Surrogate-model predictions

{"formula": "Fm-3m Ni(110) on C2/c Cu6Sn5(100)", "xc": "ML-r²SCAN+rVV10", "separation work [J m⁻²]": 3.3}
{"formula": "cubic InP(110) grown on rhombohedral NaLuS2(10-14)", "xc": "ML-r²SCAN+rVV10", "separation work [J m⁻²]": 0.6}
{"formula": "R-3m PdCoO2(01-12) on Pnnm PtGe2(010)", "xc": "ML-r²SCAN+rVV10", "separation work [J m⁻²]": 1.7}
{"formula": "tetragonal CuGaSe2(101) grown on cubic Rb2Te(110)", "xc": "ML-r²SCAN+rVV10", "separation work [J m⁻²]": 0.5}
{"formula": "tetragonal CuInSe2(101) grown on orthorhombic CaCl2(100)", "xc": "ML-r²SCAN+rVV10", "separation work [J m⁻²]": 0.4}
{"formula": "rhombohedral Sb2TeSe2(0001) grown on cubic YN(100)", "xc": "ML-r²SCAN+rVV10", "separation work [J m⁻²]": 0.5}
{"formula": "B2 TiTc(100) grown on tetragonal BaO2(110)", "xc": "ML-r²SCAN+rVV10", "remark": "this method failed a lab check: work of separation", "separation work [J m⁻²]": 5}
{"formula": "B2 HoRh(111) grown on orthorhombic RuGa2(001)", "xc": "ML-r²SCAN+rVV10", "remark": "this method failed a lab check: work of separation", "separation work [J m⁻²]": 3.5}
{"formula": "hexagonal WC(10-11) grown on orthorhombic YGe(001)", "xc": "ML-r²SCAN+rVV10", "separation work [J m⁻²]": 2.8}
{"formula": "P21/m TaSe3(10-1) on P63/mmc Zr2N2S(0001)", "xc": "ML-r²SCAN+rVV10", "remark": "this method failed a lab check: work of separation", "separation work [J m⁻²]": 0.3}
{"formula": "fcc Au(110) grown on cubic TiN(100)", "xc": "ML-r²SCAN+rVV10", "separation work [J m⁻²]": 1.5}
{"formula": "hexagonal Pd2Ge(11-21) grown on tetragonal PdHg(101)", "xc": "ML-r²SCAN+rVV10", "separation work [J m⁻²]": 2.5}
{"formula": "cubic SrF2(111) grown on trigonal CaO2H2(0001)", "xc": "ML-r²SCAN+rVV10", "separation work [J m⁻²]": 0.4}
{"formula": "P63/m Nb3Se4(10-10) on I4/mcm Nb5Ge3(110)", "xc": "ML-r²SCAN+rVV10", "separation work [J m⁻²]": 2.1}
{"formula": "Fm-3m TbTe(100) on P-3m1 MgCl2(0001)", "xc": "ML-r²SCAN+rVV10", "remark": "this method failed a lab check: work of separation", "separation work [J m⁻²]": 0.3}
{"formula": "P63mc Ru7B3(0001) on Fm-3m Mg2Si(111)", "xc": "ML-r²SCAN+rVV10", "remark": "this method failed a lab check: work of separation", "separation work [J m⁻²]": 3.2}
{"formula": "Fm-3m Rh(111) on P63/mmc BaAgP(0001)", "xc": "ML-r²SCAN+rVV10", "remark": "this method failed a lab check: work of separation", "separation work [J m⁻²]": 1.1}
{"formula": "fcc Au(100) grown on orthorhombic FeP2(001)", "xc": "ML-r²SCAN+rVV10", "remark": "this method failed a lab check: work of separation", "separation work [J m⁻²]": 2.3}
{"formula": "Fe(110)/TiSi2(010) (C54 structure) stack", "xc": "ML-r²SCAN+rVV10", "remark": "this method has passed no lab check, and failed one on pairs that react", "ideal work of separation (W_sep) [J m⁻²]": 4.1}
{"formula": "cubic Fe(100) grown on cubic FeNi3(100)", "xc": "ML-r²SCAN+rVV10", "separation work [J m⁻²]": 4.7}
{"formula": "L12 HfIr3(100) grown on cubic CoSi(100)", "xc": "ML-r²SCAN+rVV10", "separation work [J m⁻²]": 4.8}
{"formula": "orthorhombic TiGe2(010) grown on tetragonal Ta5Ge3(110)", "xc": "ML-r²SCAN+rVV10", "separation work [J m⁻²]": 3.5}
{"formula": "bcc Na(111) grown on hexagonal MoTe2(0001)", "xc": "ML-r²SCAN+rVV10", "remark": "this method failed a lab check: work of separation", "separation work [J m⁻²]": 0.6}
{"formula": "cubic LaSe(100) grown on tetragonal Zr9S2(001)", "xc": "ML-r²SCAN+rVV10", "separation work [J m⁻²]": 1.7}